Surrogate-model predictions

Formula  Theory  Remark  Result
film of Im-3m Li (100) on Fddd TiSi2 (001)  ML-predicted r2SCAN+rVV10  -  work of interfacial separation 1.58 J m⁻²
film of Pm-3m TiTc (110) on I4/m Ti5Te4 (110)  ML-predicted r2SCAN+rVV10  -  work of interfacial separation 2.14 J m⁻²
film of F-43m Li2AgSb (100) on Pm-3m BaSnO3 (100)  ML-predicted r2SCAN+rVV10  -  work of interfacial separation 1.88 J m⁻²
film of P63/mmc CuS (0001) on P4/mmm NbIr (101)  ML-predicted r2SCAN+rVV10  -  work of interfacial separation 3.12 J m⁻²
film of Fm-3m Cu (100) on Pbca ZnAs (001)  ML-predicted r2SCAN+rVV10  this method failed a lab check: work of separation  work of interfacial separation 1.8 J m⁻²
film of P63/mmc Hf (10-10) on Fm-3m PrN (100)  ML-predicted r2SCAN+rVV10  this method failed a lab check: work of separation  work of interfacial separation 2.43 J m⁻²
Pbcn W2C(010) on Im-3m Ta(111)  ML-predicted r2SCAN+rVV10  -  work of interfacial separation 6.01 J m⁻²
Fm-3m RbCl(100) on I4/mmm Ba2ZrO4(001)  ML-predicted r2SCAN+rVV10  -  work of interfacial separation 0.34 J m⁻²
film of I4/mcm Nb5Si3 (101) on C2/c BiO2 (100)  ML-predicted r2SCAN+rVV10  this method failed a lab check: work of separation  work of interfacial separation 5.83 J m⁻²
Os(0001) on WSi2(101) (molybdenum disilicide structure)  ML-predicted r2SCAN+rVV10  this method has passed no lab check, and failed one on pairs that react  work of separation (WoS) 4.71 J m⁻²
film of P42/mnm MoO2 (101) on P63/mmc ScAl3C3 (0001)  ML-predicted r2SCAN+rVV10  this method failed a lab check: work of separation  work of interfacial separation 2.22 J m⁻²
film of P63/mmc PdTe (10-10) on Fm-3m TbN (100)  ML-predicted r2SCAN+rVV10  this method failed a lab check: work of separation  work of interfacial separation 0.86 J m⁻²
film of Pm-3n Mo3Ge (100) on R-3m BaNiF6 (10-10)  ML-predicted r2SCAN+rVV10  this method failed a lab check: work of separation  work of interfacial separation 2.69 J m⁻²
film of Pnnm Zr2Se (110) on P63/mmc PdTe (0001)  ML-predicted r2SCAN+rVV10  -  work of interfacial separation 3.17 J m⁻²
film of I4/mmm Gd2BiO2 (001) on P6/mmm TiB2 (10-11)  ML-predicted r2SCAN+rVV10  -  work of interfacial separation 2.64 J m⁻²
film of P63/mmc Zr2InN (10-10) on I41/a CaWO4 (112)  ML-predicted r2SCAN+rVV10  this method failed a lab check: work of separation  work of interfacial separation 1.01 J m⁻²